Formula; Symmetry; System; Functional; Ionization potential (IP) [eV]
BaYCuS3; P21/m; (001) surface, from the bulk band edges; ML-HSE06; 4.67
Sn₂Au₃Si₃P₆ (100) surface; I4̄3m; from the bulk band edges; ML-r2SCAN; 4.75